Estimated by a model fitted to DFT

When AuBr(001) covered by TaB(010) is calculated with ML-r2SCAN+rVV10 (remark: this method failed a lab check: work of separation), the work of separation is 2 J/m².